Machine-learning estimates, not calculations

estimated r²SCAN+rVV10 predicts that a CsAu(110) (Pm-3m)/BaSnO3(100) (Pm-3m) junction has a work per unit area to separate the interface into two free surfaces of 0.98 J/m^2.
estimated r²SCAN+rVV10 gives C2/c LuNbO4(010) on P21/c LaVO4(001) a work per unit area to separate the interface into two free surfaces of 1.05 J/m^2.
estimated r²SCAN+rVV10 gives a TaSb2(20-1) (C2/m)/HfZrO4(001) (P-1) [baddeleyite (001)] junction (remark: this method failed a lab check: work of separation) a work per unit area to separate the interface into two free surfaces of 0.85 J/m^2.
estimated r²SCAN+rVV10 predicts that a CoGe(100) (C2/m)/Cu(100) (Fm-3m) junction has a work per unit area to separate the interface into two free surfaces of 3.03 J/m^2.
estimated r²SCAN+rVV10 predicts that Pm-3m PrHg(110) on I4/mmm Gd2BiO2(101) has a work per unit area to separate the interface into two free surfaces of 1.6 J/m^2.
estimated r²SCAN+rVV10 gives a Ni2Ge(101) (Pnma)/SrGeTeO6(11-20) (P312) junction (remark: this method failed a lab check: work of separation) a work per unit area to separate the interface into two free surfaces of 1.73 J/m^2.
estimated r²SCAN+rVV10 predicts that P-3m1 Ta2C(01-11) on Pnnm InS(101) (remark: this method failed a lab check: work of separation) has a work per unit area to separate the interface into two free surfaces of 2.33 J/m^2.
estimated r²SCAN+rVV10 predicts that P63/mcm Hf5Ge3(0001) on P63/mmc InSe(0001) (remark: this method failed a lab check: work of separation) has a work per unit area to separate the interface into two free surfaces of 2.09 J/m^2.